Estimates, from a fitted model

# ML-estimated electron affinity E_A [eV]; ML-estimated band gap energy [eV]; ML-estimated static permittivity; ML-estimated highest zone-centre phonon frequency [cm-1]
Ga₀.₉In₀.₁P: 3.8, 2.2, 11.3, 380
CsNa₅InSb₃: 2.3, 0.76, 14.2, 209
Ca₃AlAs₃: 2.5, 1.4, 15.5, 349
Zn₀.₂Sn₁.₈N₂: 4.3, 1.5, 18.3, 688
CsAg: 1.7, 2.3, 8.2, 105
CsK2N: 1.2, 1.0, 11.9, 309
CsK₂P (Fm3̄m, cubic): 0.8, 1.2, 16.4, 152
Cs7Hg2Br11: 2.6, 3.7, 6.9, 166
CH₆NGeBr₃: 3.3, 2.8, 5.6, 2885
CsBaTmSeS₂: 1.5, 3.2, 11.2, 269
KNbN₂: 1.9, 2.3, 16.5, 949
N2Sn1.1Zn0.9: 4.7, 1.3, 12.1, 679
Br₂Pb₀.₇₅Pd₀.₂₅: 4.5, 2.0, 14.6, 212
H₅GaCN₂Cl₃: 2.8, 4.6, 4.55, 3174
HgH₆CNCl₃: 3.1, 3.7, 6.7, 2743
CsNa2P: 1.3, 1.0, 15.9, 202
CH6OGaI3: 2.8, 3.4, 5.2, 2872
CuGeS₂: 4.3, 1.9, 11.7, 391
Ag₂TeSnSe₄: 4.6, 0.9, 21.2, 222
C₀.₉₉Mg₀.₀₁H₆NSnI₃: 4.0, 1.2, 7.6, 2722
Zn₁.₅₉Sn₀.₄₁N₂: 4.1, 1.5, 13.2, 704
SrTiAg2SnS5: 3.9, 1.4, 26.5, 376
Ca₀.₉₅Cd₀.₀₅Se: 2.4, 3.9, 10.5, 200
AlCuSe₁.₁₉S₀.₈₁: 3.5, 2.9, 8.2, 424